Machine-learning estimates, not calculations

Crystal  Space group  Case  Method  Result
wurtzite GaN  -  La_Ga substitutional defect with P occupying one N site as its nearest neighbour  surrogate HSE06  binding energy of the +4 complex 0.77 eV
θ-Al2O3  -  As on O's site next to N on O's site  surrogate HSE06  binding energy (positive if they attract) (As_O(+1) + N_O(0) → As_O–N_O(+1)) 1.87 eV
monoclinic HfO2  -  interstitial N atom and the Cr interstitial side by side  ML-predicted HSE06  complex binding energy, Cr_i(+3) + N_i(+1) → Cr_i–N_i(+4) -0.21 eV
HfZrO4  Pc  nearest-neighbour pair of the W_Hf substitutional defect and Al substituting for Zr, an ordered alloy  estimated HSE06  energy gain upon Al_Zr(-1) + W_Hf(+1) → Al_Zr–W_Hf(0) 0.39 eV
rutile TiO2  P42/mnm  vacancy of O next to interstitial Cl  ML-HSE06  binding energy (positive if they attract) (between neutral defects) 0.93 eV
diamond  -  P on C's site next to interstitial O  ML-HSE06  binding energy in the neutral charge state 0.85 eV
2H-MoS2  -  complex of Cu on the Mo sublattice and the P-on-Mo substitution at nearest-neighbour separation  ML-HSE06  fixed-charge binding energy for Cu_Mo(-2) + P_Mo(-1) → Cu_Mo–P_Mo(-3) -0.28 eV
beta-Ga2O3  -  Zr in place of one Ga atom paired with an extra, interstitial Co atom  surrogate HSE06  pair binding energy (Zr_Ga(+1) + Co_i(+1) + 2 e⁻ → Zr_Ga–Co_i(0)) -0.42 eV
zinc-blende SiC  -  Be-on-Si substitution immediately neighbouring B at a site normally held by C  ML-HSE06  binding energy (positive if they attract) (B_C(0) + Be_Si(-1) → B_C–Be_Si(-1)) 1.58 eV
wurtzite AlN  -  Sn on the Al site beside P on the Al site  ML-HSE06  fixed-charge binding energy (q = -3) 0.54 eV
bulk hexagonal BN  -  Cl_N-Fe_B pair  estimated HSE06  complex binding energy with E_F at mid-gap 3.25 eV
zinc-blende ZnS  -  Sn_Zn-C_i pair  ML-HSE06  binding energy when E_F lies at the valence band's top -1.54 eV
α-quartz SiO2  P3221  nearest-neighbor pair of a Cu interstitial and a B_Si substitution  ML-predicted HSE06  binding energy of the pair in charge state 0 1.67 eV
InGaZnO4  P2/m  nearest-neighbour configuration of Al on the Ga sublattice and an interstitial Cr atom, an ordered alloy  ML-estimated HSE06  energy lowering upon pairing, Al_Ga(0) + Cr_i(+3) → Al_Ga–Cr_i(+3) 0.09 eV
bixbyite In2O3  -  complex of F at an O site and a Mn_i interstitial  surrogate HSE06  reaction energy gain for F_O(+1) + Mn_i(+1) → F_O–Mn_i(+2) -0.3 eV
hexagonal La2O3  P-3m1  first-neighbour pair formed by one Ti atom in place of a host La atom and substitutional Zn on the La site  ML-predicted HSE06  binding energy of the complex formed via Ti_La(+1) + Zn_La(0) → Ti_La–Zn_La(+1) 0.39 eV
monoclinic ZrO2  P21/c  Li substituting for Zr in the first coordination shell of the Zr monovacancy  ML-estimated HSE06  binding energy (positive if they attract) (between neutral defects) 1.26 eV
fluorite CeO2  -  nearest-neighbour configuration of the N_O substitutional defect and a vacant Ce site  surrogate HSE06  pair binding energy for a Fermi level at mid-gap 3.96 eV
diamond cubic Si  Fd-3m  complex of bismuth on the silicon site and cobalt on the silicon site  estimated HSE06  charge-conserving binding energy for Bi_Si(+1) + Co_Si(0) → Bi_Si–Co_Si(+1) 0.33 eV
ZB GaAs  -  hydrogen atom at an interstitial site beside yttrium in place of one gallium atom  ML-HSE06  energy lowering upon pairing, Y_Ga(0) + H_i(+1) → Y_Ga–H_i(+1) 0.3 eV
β-Si3N4  P63/m  carbon in place of one silicon atom next to a Mg_Si substitution  surrogate HSE06  binding energy (positive if they attract) (Fermi level at the conduction band's bottom) -1.77 eV
rutile SnO2  -  Sb on the Sn sublattice immediately neighbouring Li on the Sn sublattice  ML-estimated HSE06  binding energy, neutral complex from neutral partners 2.71 eV
germanium  -  N at a Ge site next to substitutional P on the Ge sublattice  estimated HSE06  equilibrium binding energy at the conduction band's bottom 1.1 eV